Estimates, from a fitted model

For each compound: ML-estimated Debye temperature [K]; ML-estimated total thermal conductivity [W/(m K)]; ML-estimated fusion temperature [K]; ML-estimated formation enthalpy [eV/atom]; ML-estimated bulk modulus [GPa]
Nb0.76Mo0.24B2 837 67 3074 -0.66 285
O5PRbSb 359 1.90 1279 -2.20 59
ErAgS2 223 1.10 1483 -1.52 65
Cd0.93Hg0.0594Bi0.0222Se0.9884 176 2.27 1351 -0.66 51
tetragonal CaPt3 (space group I4/mmm) 256 37.0 1965 -0.67 165
NdCo0.108Ni0.612Bi2.14 182 8.0 1276 -0.63 73
BrO3W3 231 3.65 1608 -1.38 91
HfZn2Te 264 15.7 1501 -0.51 84